Within ML-DFT-r2SCAN, RbTi2P3O12 (R-3c) is found to have a ZPVE of 90 meV atom⁻¹.
Na4CaNb3O6F9 (P-1) was studied in ML-r²SCAN shifted to the HSE06 gap, where its limiting efficiency of a 0.5-micrometre-thick solar cell based on the direct absorption spectrum equals 0 %.